Estimates, from a fitted model

# ML-estimated hardness [GPa]
Pd1 Sc1 Y1: 3.1
Ba0.6La0.4B6 [Pm-3m]: 28
Pt0.98Re0.02: 0.77
Co0.4Fe0.4Cr0.16Mn0.04: 2.3
Ga2 P2 Sr1: 5.6
V0.98Rh0.02: 2.0
C2 Mn2 Yb1: 10
C1 Ca1 S3: 1.4
Ag1 Cu1 F4: 2.3
Cs0.9Rb0.1O1.87: 1.3
Co3 Te2 [R32]: 3.4
Cu0.01Ir0.93O1.98Pt0.03S0.04Sb0.0097V0.0003 [P-3m1]: 13
Hg2Pd: 1.5
PrSmO3: 7.0
TiAl0.78Si0.22Co2: 11
Cu2 O4 Pb1: 4.7
Au2 Li1 Si1: 3.6
B6 Ru23: 9
Ni2.3Mn0.7Sn: 3.2
Ag1 Rb1 Se3 Ta1: 1.5
NdZnAgS3: 2.3
Mg1 Pr1 Si1 [P6/mmm]: 4.2
Eu1 Ga2 Ge1 Se6: 3.2
NdFeB4: 20